Output of a DFT surrogate (not first-principles results).

Q: What does ML-r²SCAN+U give for MgV4O10 in #6?
A: The gap slope with pressure is -18 meV/GPa.

Task: estimate the ML-r²SCAN+U result for MgNiV4O12 in #5.
Answer: gap slope with pressure -19 meV/GPa

Q: What does ML-DFT (r2SCAN) give for Y(IO3)3 in P63?
A: The gap slope with pressure is -82 meV/GPa.

Task: estimate the ML-DFT (r2SCAN) result for Ba2TaN3 in I212121.
Answer: gap slope with pressure 3 meV/GPa

Q: What does ML-DFT (r2SCAN) give for Ba2BPO6 in #225?
A: The gap slope with pressure is 59 meV/GPa.

Task: estimate the ML-r²SCAN+U result for FeCrVO6 in #102.
Answer: gap slope with pressure 2 meV/GPa

Q: What does ML-DFT (r2SCAN) give for DyAgS2 in #109 (remark: 4f levels left out)?
A: The gap slope with pressure is 3 meV/GPa.

Q: What does ML-r²SCAN+U give for ordered Mg0.9375Zn0.0625O in #123?
A: The gap slope with pressure is 50 meV/GPa.